Estimates only: a machine-learned model predicted what each named method would give, and no value below is a calculation or measurement. Some random noise has been added.

Method: surrogate HSE06 hybrid DFT; property: pair binding energy (energy cost of separating the pair) for neutral defects; structure: a Br–Re defect pair (Br_{Si}–Re_{Si}) in Si-I; value: about 1.7 eV.
For interstitial Fe next to interstitial Hf in zinc-blende SiGe (F-43m, an ordered alloy), the binding energy for neutral defects (positive means attraction) at the surrogate HSE06 hybrid DFT level of theory is 1.49 eV.
Within surrogate HSE06 hybrid DFT, the association energy (positive = bound) for neutral defects for a nearest-neighbor $\mathrm{Pt_{i}}$–$\mathrm{Cr_{i}}$ pair in zinc-blende SiGe (F$\bar{4}$3m, ordered arrangement of the alloy atoms) comes to about 1.02 eV.
The surrogate HSE06 hybrid DFT number for the pair binding energy (energy released on pairing) for neutral pair from neutral constituents of a complex of a substitutional vanadium atom and Al at an interstitial site in Ge is 1.22 eV.
For the complex formed when the molybdenum interstitial joins a vacancy with two Se on neighbouring lattice sites in α-Ge, the trapping energy (energy released when the neutral cluster binds one more neutral interstitial) expected from surrogate HSE06 hybrid DFT is 2.2 eV.
When a N–La defect pair (NGe–LaSi) in zinc-blende SiGe (chemically ordered alloy) is treated with surrogate HSE06 hybrid DFT, the E_bind for neutral pair from neutral constituents (> 0 is attractive) is about 3.81 eV.
Method: surrogate HSE06 hybrid DFT; property: binding energy (positive if they attract) (between neutral defects); structure: interstitial ruthenium next to interstitial hafnium in zinc blende Si0.5Ge0.5 (alloy in an ordered configuration); value: 1.4 eV.
Turning to the C_i–O_Ge center in α-Ge, the surrogate HSE06 hybrid DFT pairing energy (neutral pair from neutral constituents, isolated defects minus complex) amounts to 2.9 eV.
Surrogate HSE06 hybrid DFT binding energy of the complex (neutral defects, positive = bound) for a chromium interstitial next to a substitutional fluorine dopant in elemental silicon-I: 2.4 eV.
System: a complex of a gold-for-silicon substitution and hydrogen at an interstitial site in zinc-blende Si0.5Ge0.5 (F-43m, compositionally ordered alloy); functional: surrogate HSE06 hybrid DFT; E_b (positive if bound) for neutral defects: 1.4 eV.
Within the surrogate HSE06 hybrid DFT approximation, the overall cluster binding energy (all species neutral, positive when more stable than the fully separated parts) for a complex of one vacancy and one As and three Zn on adjoining lattice sites in diamond-cubic Ge (Fd-3m) takes the value 4.6 eV.
As for interstitial F next to interstitial F in diamond-cubic Ge (Fd-3m), the binding energy (positive if they attract) (between neutral defects) with surrogate HSE06 hybrid DFT comes out at 1.31 eV.
Based on surrogate HSE06 hybrid DFT, the binding energy (positive if they attract) (between neutral defects) for the Cu_Ge-Mo_Ge complex in diamond-cubic germanium is estimated at about 0.59 eV.
Using surrogate HSE06 hybrid DFT, we find that the interstitial-to-cluster binding energy for silver at an interstitial site added to a vacant site bordered by three Se in substitutional positions in diamond-cubic Ge (Fd-3m, cubic) (remark: all defects neutral) is 2.4 eV.
Estimated pair binding energy (neutral defects, positive means attraction) for $\mathrm{Ru_{Ge}}$–$\mathrm{Ru_{Si}}$ in zinc blende SiGe (chemically ordered alloy) (surrogate HSE06 hybrid DFT): 0.4 eV.
Here the binding energy (> 0 is attractive) for neutral pair from neutral constituents for Hf on Si's site next to Zr on Ge's site in zinc-blende SiGe (F-43m, an ordered alloy) is given by surrogate HSE06 hybrid DFT as 2.2 eV.
The surrogate HSE06 hybrid DFT result for the interstitial detachment energy (cost of moving the added interstitial far from the cluster, all species neutral) of the niobium interstitial attached to the InV complex in elemental silicon is 2.46 eV.
For a complex of one vacancy and four P on adjoining lattice sites in Ge with silver at an interstitial site attached, the surrogate HSE06 hybrid DFT trap binding energy (last interstitial only, all species neutral, positive if trapped) is about 3.82 eV.
